Rough figures, taken from calculations and perturbed at random

- α-quartz SiO2, B on Si's site next to C on O's site: approximate HSE06 (remark: B_Si–C_O(+3) may not be converged; the host may rearrange around B_Si–C_O(+3)) +3/+1 level below the conduction band minimum 6.92 eV
- zinc-blende GaAs, nearest-neighbour pair of a vacancy on the As sublattice and Be occupying one Ga site: approximate HSE06 (remark: the host may rearrange around Be_Ga–v_As(-2)) 0/-2 transition level relative to the CBM (downward) 0.09 eV
- monoclinic ZrO2, nearest-neighbour configuration of one C atom in place of a host O atom and Ca occupying one Zr site: approximate HSE06 (remark: the host may rearrange around C_O–Ca_Zr(+2); the host may rearrange around C_O–Ca_Zr(+1)) ε(+2/+1) measured down from the conduction band edge 2.05 eV
- cassiterite (SnO2), Mg on the Sn site: approximate HSE06 transition level below conduction band (-1/-2) 1.31 eV
- 4H-SiC (space group P63mc), Al substituting for Si paired with an interstitial F atom at nearest-neighbour distance: approximate HSE06 0/-2 level below the conduction band minimum 1.17 eV
- argutite (GeO2), N_O-Si_Ge complex: approximate HSE06 (remark: N_O–Si_Ge(+5) may not be converged; N_O–Si_Ge(+4) has rearranged away from the named sites) depth of the +5/+4 level below the CBM 3 eV
- α-Al2O3, Zn_Al-Zr_Al pair: approximate HSE06 +2/+1 thermodynamic level below the CBM 8.31 eV
- monoclinic HfO2, Sr on Hf's site next to a vacancy of O: approximate HSE06 (remark: at or just beyond a band edge in HSE06) E_C − ε(-2/-3) -0.08 eV
- β-Si3N4, hafnium replacing a silicon atom paired with phosphorus substituting for silicon: approximate HSE06 depth of the -1/-3 level below the CBM 1.15 eV
- β-Ga2O3, Li in place of one Ga atom next to N substituting for O: approximate HSE06 distance of the 0/-2 level below the conduction band 2.22 eV
- wurtzite GaN (space group P63mc), missing gallium atom beside substitutional zinc on the gallium sublattice: approximate HSE06 (remark: Zn_Ga–v_Ga(-4) may not be converged; Zn_Ga–v_Ga can rearrange into a lower defect) energy of the -3/-4 transition below the conduction band bottom 0.44 eV
- HfZrO4 (space group Pc), Sr on Hf's site, an ordered alloy: approximate HSE06 (remark: the host may rearrange around Sr_Hf(+2); the host may rearrange around Sr_Hf(+1)) energy of the +2/+1 transition below the conduction band bottom 4.87 eV
- wurtzite AlN (space group P63mc), nearest-neighbor pair of a N_i interstitial and O replacing a N atom: approximate HSE06 (remark: O_N–N_i(+2) is lower with its parts further apart; the host may rearrange around O_N–N_i(+2); the host may rearrange around O_N–N_i(+1)) ε(+2/+1) measured down from the conduction band edge 4.7 eV
- zinc-blende InP, N_P-V_P complex: approximate HSE06 ε(+3/+1) measured down from the conduction band edge 1.19 eV